ML estimates for real and hypothetical materials

- Nb2CS2–ML antimonene interface: ML-r2SCAN+rVV10 unrelaxed work of separation 0.30 J/m²